## bilayer CrS2
ML-r2SCAN+rVV10 results
remark: this method failed a lab check
ideal work of separation: 0.387 J m⁻²

## bilayer Ac₂S₃
ML-r2SCAN+rVV10 results
remark: this method failed a lab check
ideal work of separation: 0.336 J m⁻²